Within ML-r²SCAN+rVV10, amorphous Zr46Hf45Sn9 oxynitride with 13% N (remark: a learned potential made the glass) is found to have an E of 145 GPa.
the X1-La2SiO5(010)/cubic K2PtCl6(100) interface was studied in ML-r²SCAN+rVV10 with HSE06 band edges, where its valence band offset ΔE_v (positive if lower in K2PtCl6) equals 0.28 eV.
a Ge0.3125Sn0.6875/Ge0.28125Si0.71875 heterostructure grown on Si0.75Ge0.25(001) was studied in ML-HSE06 with spin–orbit coupling (remark: this method failed a lab check), where its conduction band offset ΔE_c (positive if lower in Sn0.6875Ge0.3125) equals -0.06 eV.
Within ML-HSE06 hybrid DFT, the (001) surface of Bi3ScTi3O12 in Pc (from the bulk band edges) is found to have an IP of 6.64 eV.
In5La9S21 in I41/a was studied in ML-r²SCAN+rVV10, where its lattice contribution to the thermal conductivity at 300 K (directional average, single isotope per element, r2SCAN + BTE) equals 1.31 W/(m·K).
The (101) surface of Ba4BiSbTe in I212121 was studied in ML-r²SCAN+D4, where its IP equals 3.06 eV.
Al0.25Ga0.75As0.375P0.625/In0.375Ga0.625As0.375P0.625 on GaAs(001) was studied in ML-HSE06 with spin–orbit coupling (remark: this method failed a lab check), where its conduction band offset ΔE_c (positive if lower in Al0.25Ga0.75As0.375P0.625) equals -0.15 eV.
Within ML-r²SCAN+rVV10, ordered SnTe0.5Se0.5 in R-3m is found to have an estimated energy gap of 0.00 eV.
the CsCl-type TmTl(110)/rhombohedral NaYS2(0001) interface, lattice match 2 was studied in ML-r²SCAN+rVV10 with HSE06 band edges (remark: this method failed a lab check; 4f levels left out), where its n-type Schottky barrier equals 0.44 eV.
Within ML-r2SCAN meta-GGA, Cu2AuZn2 in C2/m is found to have an ω_p of 8.41 eV.
O9Ti2Y4 in Cc was studied in ML-HSE06 hybrid DFT, where its estimated energy gap equals 2.19 eV.
Within ML-HSE06 with spin–orbit coupling, Al0.5Ga0.5As/GaAs0.625Sb0.375 on AlAs(001) (remark: this method failed a lab check) is found to have a valence band offset ΔE_v (positive if lower in GaAs0.625Sb0.375) of -0.84 eV.